Surrogate-model predictions (not calculations):

| compound | space group | case | functional | remark | result |
|---|---|---|---|---|---|
| SiGe/a-Ta0.9La0.1O2.4 interface | - | - | ML-r2SCAN with hybrid band edges | a learned potential made the glass; this method failed a lab check | conduction-band offset (Ta0.9La0.1O2.4 minus SiGe) 1.08 eV |
| Cs3ScV2O8 | P-3m1 | - | ML-hybrid DFT (HSE06) | - | estimated band gap 4.74 eV |
| CaRh | #166 | (0001) facet | ML-DFT (r2SCAN) | - | H adsorption energy (r2SCAN) -0.61 eV |
| bilayer VTe2 | - | - | ML-r2SCAN+rVV10 | this method failed a lab check | work of separation W_sep 0.361 J/m^2 |
| Nb16Si12As22Se50 glass (at.%) | - | - | ML-DFT (r2SCAN) | a learned potential made the glass | static relative permittivity 10.9 |
| ordered MgSe0.75S0.25 | #160 | As_Se | an ML model of the study of a defect (r2SCAN+rVV10, against HSE06's band edges) | further charges may be stable | defect formation energy at mid-gap under the most favorable growth conditions 1.25 eV |
| Sc4Al9BiB2O24 | #13 | - | ML-PBE0 | without LO-TO splitting | maximum zone-center phonon frequency (no LO-TO splitting) 1129 1/cm |
| ScAlF6 | #148 | (10-14) facet, from the bulk band edges | ML-hybrid DFT (HSE06) | - | E_vac − E_VBM 12.06 eV |